Machine-learning estimates, not calculations

Crystal & Theory & Remark & Work of separation [J/m2] \\
\hline
ZnSnSb$_2$(110)/FeSi(110) & surrogate r²SCAN+rVV10 & - & 2.01 \\
Pbca ZnSb(010) on Imma MgB7(010) & surrogate r²SCAN+rVV10 & - & 2.33 \\
P6/mmm SrAg5(0001) on R-3 MgTiO3(0001) & surrogate r²SCAN+rVV10 & this method failed a lab check: work of separation & 1.2 \\
Fm-3m Rh(100) on Fm-3m LaN(100) & surrogate r²SCAN+rVV10 & this method failed a lab check: work of separation & 2.79 \\
CuInS$_2$(110)/TlBr(110) & surrogate r²SCAN+rVV10 & - & 0.58 \\
Cu$_3$Au(111)–NiGe(011) interface & surrogate r²SCAN+rVV10 & this method has passed no lab check, and failed one on pairs that react & 2.31 \\
Au(111)/LaRh(111) & surrogate r²SCAN+rVV10 & - & 2.38 \\
Pm-3m HoHg(111) on Cmce Ga(100) & surrogate r²SCAN+rVV10 & - & 2.19 \\